ML-DFT-r2SCAN predicts that LiTl3Rh4S16(001) surface (space group P2_1/c) has a surface energy σ of 0.20 J m⁻².